Q: What does ML-r2SCAN with HSE06 band edges give for ScGe on top of 6H-SiC(000-1) (remark: this method failed a lab check)?
A: The n-type Schottky barrier is 1.25 eV.

Task: estimate the ML-r2SCAN with HSE06 band edges result for Zr5Si3 on top of AlN(10-10) (remark: this method failed a lab check).
Answer: n-type Schottky barrier 2.38 eV

Task: estimate the ML-r2SCAN with HSE06 band edges result for RhO2 on top of SiGe(110) (remark: this method failed a lab check).
Answer: n-type Schottky barrier 0.71 eV

Q: What does ML-r2SCAN with HSE06 band edges give for Zr5Si3 on top of AlN(000-1) (remark: this method failed a lab check)?
A: The n-type Schottky barrier is 2.44 eV.

Q: What does ML-r2SCAN with HSE06 band edges give for HfW2 on top of SiGe(110) (remark: this method failed a lab check)?
A: The n-type Schottky barrier is 0.53 eV.

Task: estimate the ML-r2SCAN with HSE06 band edges result for TiB on top of AlGaN2(10-10) (remark: this method failed a lab check).
Answer: n-type Schottky barrier 1.51 eV

Q: What does ML-r2SCAN with HSE06 band edges give for Sc3In on top of 3C-SiC(110) (remark: this method failed a lab check)?
A: The n-type Schottky barrier is 0.49 eV.

Q: What does ML-r2SCAN with HSE06 band edges give for α-FeSi2 on top of 4H-SiC(0001) (remark: this method failed a lab check)?
A: The n-type Schottky barrier is 1.12 eV.

Q: What does ML-r2SCAN with HSE06 band edges give for TiNi2Ga on top of c-BN(110) (remark: this method failed a lab check)?
A: The n-type Schottky barrier is 2.98 eV.

Task: estimate the ML-r2SCAN with HSE06 band edges result for GdSi2 on top of GaN(000-1) (remark: this method failed a lab check; 4f levels left out).
Answer: n-type Schottky barrier 0.69 eV

Task: estimate the ML-r2SCAN with HSE06 band edges result for VPd3 on Ge(110) (remark: this method failed a lab check).
Answer: n-type Schottky barrier 0.63 eV

Task: estimate the ML-r2SCAN with HSE06 band edges result for VAu2 on top of ZnS(110) (remark: this method failed a lab check).
Answer: n-type Schottky barrier 1.53 eV

Q: What does ML-r2SCAN with HSE06 band edges give for Cu2Sb on O-terminated diamond(001) (remark: this method failed a lab check)?
A: The n-type Schottky barrier is 3.01 eV.

Q: What does ML-r2SCAN with HSE06 band edges give for NbN on 6H-SiC(0001) (remark: this method failed a lab check)?
A: The n-type Schottky barrier is 1.18 eV.

Task: estimate the ML-r2SCAN with HSE06 band edges result for AuIn2 on top of ZnO(000-1) (remark: this method failed a lab check).
Answer: n-type Schottky barrier 0.43 eV